Surrogate-model predictions

| formula | space group | case | theory | result |
|---|---|---|---|---|
| theta-Al2O3 | C2/m | In on Al's site next to Sn on Al's site | surrogate HSE06 | fixed-charge binding energy (q = -1) 0.17 eV |
| 4H-SiC | - | K in place of one Si atom paired with a Li interstitial | ML-HSE06 | neutral-state association energy 3.7 eV |
| monoclinic HfO2 | P21/c | extra N atom between lattice sites directly beside Be on the Hf sublattice | ML-estimated HSE06 | defect-pair binding energy for Be_Hf(-1) + N_i(+2) → Be_Hf–N_i(+1) 3.72 eV |
| 2H-AlN | - | Ni at an interstitial site and Sn on the Al sublattice on neighbouring sites | estimated HSE06 | complex binding energy, Sn_Al(+1) + Ni_i(0) → Sn_Al–Ni_i(+1) 0.28 eV |
| c-Si | - | Fe at an interstitial site immediately neighbouring one Fe atom in an interstitial position | ML-predicted HSE06 | defect-pair binding energy for Fe_i(+1) + Fe_i(+1) → Fe_i–Fe_i(+2) 0 eV |
| wurtzite GaN | P63mc | nearest-neighbour configuration of the Ga_i defect and Ge on the Ga sublattice | ML-HSE06 | equilibrium binding energy at mid-gap -1.02 eV |